Output of a DFT surrogate:

ML-r²SCAN, quasi-harmonic to first order predicts that Ca3Y2Ni2Pd9 (Amm2, #38) has a r2SCAN-calculated average linear thermal expansivity at T = 300 K of 13 ppm/K.

ML-r²SCAN, quasi-harmonic to first order predicts that CdGa4S7 (C2/m, #12) has a r2SCAN-calculated average linear thermal expansivity at T = 300 K of 11 ppm/K.